CaYMo2O6 (space group Pm)
functional: ML-DFT-r2SCAN
magnon band width: 170 meV